Ga3La3Ge in Imm2, (101) slab by ML-r2SCAN+rVV10 → WF 3.20 eV
InAu3Zn3 in Ama2, (110) slab by ML-r²SCAN → WF 4.48 eV